Learned estimates of DFT results for possibly hypothetical materials

ML-r2SCAN meta-GGA run on C1 La2 N2 S2 (P-3m1) finished: second-order elastic constant C11 = 99 GPa
ML-r2SCAN meta-GGA run on strontium triarsenide (SrAs3) (P-1) finished: second-order elastic constant C11 = 80 GPa
ML-r2SCAN meta-GGA run on CsTlSeO3 (P-3m1) finished: second-order elastic constant C11 = 41 GPa
ML-r2SCAN meta-GGA run on neodymium oxide bromide (NdOBr) (P4/nmm) finished: second-order elastic constant C11 = 139 GPa
ML-r2SCAN meta-GGA run on Ba1 Lu1 (Pm-3m) finished: second-order elastic constant C11 = 35 GPa
ML-r²SCAN+rVV10 run on Ba2 Bi1 Sn1 Sr2 Zn2 (Amm2) finished: second-order elastic constant C11 = 58 GPa
ML-r2SCAN meta-GGA run on LaZnAu2 (Pm) finished: second-order elastic constant C11 = 115 GPa
ML-r²SCAN+U run on Cu2CrO4 (I41/a) finished: second-order elastic constant C11 = 183 GPa
ML-r2SCAN meta-GGA run on Hf4 Mn1 Zn3 (P4/mmm) finished: second-order elastic constant C11 = 205 GPa
ML-r2SCAN meta-GGA run on La1 Mn4 Ta1 (P6/mmm) finished: second-order elastic constant C11 = 161 GPa
ML-r2SCAN meta-GGA run on BaPdInSn2 (Imm2) finished: second-order elastic constant C11 = 91 GPa
ML-r2SCAN meta-GGA run on Ag2 O13 Si6 (R-3) finished: second-order elastic constant C11 = 231 GPa
ML-r2SCAN meta-GGA run on Au2 Si1 Y2 (C2/c) finished: second-order elastic constant C11 = 144 GPa
ML-r²SCAN+rVV10 run on N2 Rb2 Sn3 Sr9 (P63/mcm) finished: second-order elastic constant C11 = 56 GPa
ML-r2SCAN meta-GGA run on Ba3 Ca4 La5 Rh3 Sr6 (P4/mmm) finished: second-order elastic constant C11 = 34 GPa
ML-r2SCAN meta-GGA run on BiIn2RuO8 (Cmmm) finished: second-order elastic constant C11 = 384 GPa